| Compound | Symmetry | Theory | Remark | Result |
|---|---|---|---|---|
| cesium hexabromozirconate | Fm-3m | ML-HSE06 | - | high-frequency dielectric constant 3.27 |
| a-C$_{0.6}$Co$_{0.29}$Al$_{0.11}$ | - | ML-r2SCAN | a learned potential made the glass | dens. 5.50 g/cm3 |
| Ir$_{2}$Pt$_{2}$Cu(10-11) | R-3m | ML-r2SCAN+rVV10 | - | γ$_{surf}$ 2.57 J/m² |
| InAlP$_{2}$(100) | P-4m2 | ML-r2SCAN+rVV10 | - | ionization potential (IP) 5.72 eV |